Properties predicted by machine learning

| Crystal | Theory | Density [g/cm³] |
|---|---|---|
| amorphous Ta48As43Ti9 oxide | an ML model of a learned potential | 5.11 |